Rough figures, taken from calculations and perturbed at random

Compound & Symmetry & System & Method & Remark & Result \\
\hline
α-Al$_2$O$_3$ & R$\bar{3}$c & pair made of N on the O site and C on the Al site & approximate HSE06 hybrid DFT & - & E$_{bind}$ for (C$_{Al}$–N$_{O}$)$^{×}$ from C$_{Al}^{•}$ + N$_{O}$′ (positive = bound) 2.55 eV \\
m-HfO$_2$ & - & pair made of Y on the Hf site and Ti on the Hf site & approximate HSE06 hybrid DFT & - & E$_{bind}$ for Fermi level in the middle of the gap (positive = bound) 0.2 eV \\
ordered Hf$_{0.5}$Zr$_{0.5}$O$_2$ & Pc & pair made of Y on the Zr site and Ga on the Hf site, an ordered alloy & approximate HSE06 hybrid DFT & the host may rearrange around Ga_Hf–Y_Zr(+2); the host may rearrange around Ga_Hf(+1); the host may rearrange around Y_Zr(+1) & E$_{bind}$ for Fermi level at the host's own trapped hole's level (positive = bound) 1.36 eV \\